Surrogate-model predictions

Task: estimate the estimated HSE06 result for the I_O-Cr_i pair in monoclinic HfO2 (space group P21/c).
Answer: pair binding energy at total charge -2 0.77 eV